Surrogate-model predictions

Calculations on the K_i-N_i complex in bixbyite In2O3 (space group Ia-3) with surrogate HSE06 (remark: shallow levels aren't counted) yield a thermodynamic +1/0 level above the valence band of 1.72 eV. With ML-estimated HSE06, we obtain for the first-neighbour pair formed by the Mn_Zn substitutional defect and a single O atom replacing Se in zinc-blende ZnSe (space group F-43m) (remark: shallow levels aren't counted) a ε(0/-1) − E_V of 1.86 eV. With ML-predicted HSE06, we obtain for the N_O-O_i complex in α-quartz SiO2 (remark: shallow levels aren't counted) a position of the +2/+1 level above the VBM of 0.43 eV. With ML-estimated HSE06, we obtain for the first-neighbour pair formed by Ba substituting for Sn and one Si atom in place of a host Sn atom in cassiterite (SnO2) (remark: shallow levels aren't counted) a transition level above valence band (+2/+1) of 0.18 eV. With estimated HSE06, we obtain for N on Si's site next to interstitial Cr in silicon (remark: shallow levels aren't counted) a +1/0 level relative to the VBM of 0.23 eV. With surrogate HSE06, we obtain for a complex of Ti on the Al site and a Cr interstitial in wurtzite AlN (space group P63mc) (remark: shallow levels aren't counted) a +4/+3 level, VBM-referenced of 0.03 eV. With ML-estimated HSE06, we obtain for the first-neighbour pair formed by Al occupying one Hf site and Cd substituting for Zr in Hf0.5Zr0.5O2 in hafnia's polar orthorhombic form, with Hf and Zr in alternate (001) planes (remark: shallow levels aren't counted) a -1/-3 charge-state transition energy above the VBM of 1.66 eV. With ML-HSE06, we obtain for S on Ge's site next to interstitial K in diamond-cubic Ge (space group Fd-3m) (remark: shallow levels aren't counted) a ε(+1/0) referenced to the valence band edge of 0.74 eV. With ML-predicted HSE06, we obtain for a complex of silicon in place of one oxygen atom and substitutional tellurium on the oxygen sublattice in wurtzite BeO (space group P63mc) (remark: shallow levels aren't counted) a transition level above valence band (+2/+1) of 3.34 eV. Calculations on the P_N-Ti_Si complex in β-Si3N4 with estimated HSE06 (remark: shallow levels aren't counted) yield an energy of the 0/-1 transition above the valence band top of 3.59 eV. Calculations on a nearest-neighbor pair of a Mn_i interstitial and Te on the N site in wurtzite GaN with estimated HSE06 (remark: shallow levels aren't counted) yield a +4/+3 ionization level above the VBM of 0.18 eV. Calculations on the Mo_Ti substitutional defect and a single Mo atom replacing Ti on neighbouring sites in rutile TiO2 with ML-predicted HSE06 (remark: shallow levels aren't counted) yield a transition level above valence band (+1/0) of 2.92 eV. Calculations on Br occupying one O site with interstitial Cu as its nearest neighbour in monoclinic HfO2 with ML-estimated HSE06 (remark: shallow levels aren't counted) yield a transition level above valence band (+4/+3) of 0.44 eV. Calculations on the 1NN complex of a single Zr atom replacing Y with W occupying one Y site in cubic Y2O3 with ML-HSE06 (remark: shallow levels aren't counted) yield a transition level for +2/+1 relative to the VBM of 4.23 eV. With ML-estimated HSE06, we obtain for the H_i defect adjacent to Cu at an interstitial site in cubic CeO2 (remark: shallow levels aren't counted) a E(+3/+2) − E_VBM of 1.61 eV. With ML-estimated HSE06, we obtain for the C_i-Li_i pair in quartz-type GeO2 (remark: shallow levels aren't counted) a ε(+3/+1) − E_V of 2.38 eV.